Surrogate-model predictions for possibly hypothetical materials:

At the ML-r2SCAN+rVV10 level, the Rh(001)/Re-terminated rhenium diboride-type ReB2(0001) interface (remark: this method failed a lab check) shows a separation work of 5.9 J m-2.
According to ML-r2SCAN+rVV10, Co(0001) on PtSi(011) (MnP structure) (remark: this method failed a lab check) has a separation work of 3.2 J m-2.
At the ML-r2SCAN+rVV10 level, the Fe(110)/Si-terminated A15-type V3Si(111) interface (remark: this method failed a lab check) shows a separation work of 4.2 J m-2.
At the ML-r2SCAN+rVV10 level, the Rh(111)/FeB-type TiB(210) interface (remark: this method failed a lab check) shows a separation work of 5.2 J m-2.
According to ML-r2SCAN+rVV10, CuZn(110) on SrHfO3(001) (orthorhombic perovskite structure) (remark: this method failed a lab check) has a separation work of 1.1 J m-2.
According to ML-r2SCAN+rVV10, the Ni(001)/tugarinovite-type WO2(100) interface (remark: this method failed a lab check) has a separation work of 2.4 J m-2.
At the ML-r2SCAN+rVV10 level, the Sn(100)/cubic perovskite-type KTaO3(110) interface (remark: this method failed a lab check) shows a separation work of 0.5 J m-2.
According to ML-r2SCAN+rVV10, the W(110)/C-terminated ζ-Fe2N-type W2C(110) interface (remark: this method failed a lab check) has a separation work of 4.5 J m-2.